Mg on Cu's site in CuAuIn2S4 [Fmm2] was studied in ML-r²SCAN with HSE06 band edges (remark: further charges may be stable), where its transition level above valence band (+1/0) equals 1.72 eV.

Within ML-r²SCAN with HSE06 band edges, Al vacancy in BaAl4O7 [Pmn21] (remark: further charges may be stable) is found to have a transition level above valence band (+1/0) of 1.62 eV.

Within ML-r²SCAN with HSE06 band edges, a Co dopant on a Sc site in monoclinic BaSc2Si3O10 [P2_1/m] (remark: further charges may be stable) is found to have a transition level above valence band (+1/0) of 1.07 eV.

Within ML-DD-RSH-CAM, a Sb dopant on a Sn site in tetragonal MgSnAs2 [I-42d] (remark: further charges may be stable) is found to have a transition level above valence band (+1/0) of 1.43 eV.

Within ML-DD-RSH-CAM, Cr on Mg's site in Li4Ca2MgSi2N6 [C2/m] (remark: further charges may be stable) is found to have a transition level above valence band (+1/0) of 1.61 eV.

Within ML-HSE, Nd on Ca's site in Ca2SiO4 [P21/c] (remark: further charges may be stable; 4f levels left out) is found to have a transition level above valence band (+1/0) of 5.92 eV.

Within ML-HSE, V on Zn's site in SrBaZnP2 [Cmc21] (remark: further charges may be stable) is found to have a transition level above valence band (+1/0) of 0.63 eV.

An Y dopant on a Ba site in hexagonal BaGeSi3O9 [P-6c2] was studied in ML-HSE (remark: further charges may be stable), where its transition level above valence band (+1/0) equals 4.84 eV.

Antisite Mo on the Cd sublattice in orthorhombic CdMoO3F2 [Cmcm] was studied in ML-DD-RSH-CAM (remark: further charges may be stable), where its transition level above valence band (+1/0) equals 5.64 eV.

Within ML-HSE, an O-site vacancy in orthorhombic TmGaO3 (remark: further charges may be stable; 4f levels left out) is found to have a transition level above valence band (+1/0) of 3.67 eV.

Within ML-HSE, a Li interstitial in cubic Be2C [Fm-3m] (remark: further charges may be stable) is found to have a transition level above valence band (+1/0) of 1.87 eV.

Within ML-HSE, an In-site vacancy in luzonite-type InGa3As4 (remark: further charges may be stable) is found to have a transition level above valence band (+1/0) of 0.49 eV.

A Nd dopant on a Zn site in cubic Cd3ZnTe4 [P-43m] was studied in ML-HSE (remark: further charges may be stable; 4f levels left out), where its transition level above valence band (+1/0) equals 1.72 eV.

Sn on In's site in ScRuIn [I4mm] was studied in ML-HSE (remark: further charges may be stable), where its transition level above valence band (+1/0) equals 0.45 eV.

Within ML-r²SCAN with HSE06 band edges, a Th-site vacancy in tetragonal Be4ThN4 [P4/nbm] (remark: further charges may be stable) is found to have a transition level above valence band (+1/0) of 0.76 eV.

A Li-site vacancy in trigonal Li2V2SeS3 [P3m1] was studied in ML-r²SCAN+rVV10 with HSE06 band edges (remark: further charges may be stable), where its transition level above valence band (+1/0) equals 0.16 eV.

A Mg dopant on a Zn site in rhombohedral ZnPdF6 [R-3] was studied in ML-HSE (remark: further charges may be stable), where its transition level above valence band (+1/0) equals 0.18 eV.

A Zr dopant on an Y site in monoclinic Y2SiO5 [C2/c] was studied in ML-r²SCAN with HSE06 band edges (remark: further charges may be stable), where its transition level above valence band (+1/0) equals 5.42 eV.

Interstitial Ag in BaAg2Se2 [Pnma] was studied in ML-HSE (remark: further charges may be stable), where its transition level above valence band (+1/0) equals 1.48 eV.

Within ML-HSE, antisite Hg on the Ag sublattice in tetragonal AgHg2AlSe4 [I-4] (remark: further charges may be stable) is found to have a transition level above valence band (+1/0) of 0.94 eV.

Within ML-HSE, an Er dopant on an Ag site in tetragonal AgZn2InS4 [I-42m] (remark: further charges may be stable; 4f levels left out) is found to have a transition level above valence band (+1/0) of 2.09 eV.

Within ML-r²SCAN with HSE06 band edges, an I dopant on an O site in cubic BaO [Fm-3m] (remark: further charges may be stable) is found to have a transition level above valence band (+1/0) of 3.30 eV.

Ni on Zn's site in ZnAl10O16 [R3m] was studied in ML-DD-RSH-CAM (remark: further charges may be stable), where its transition level above valence band (+1/0) equals 2.98 eV.

Within ML-HSE, Br on Se's site in BaSe2 [C2/c] (remark: further charges may be stable) is found to have a transition level above valence band (+1/0) of 0.83 eV.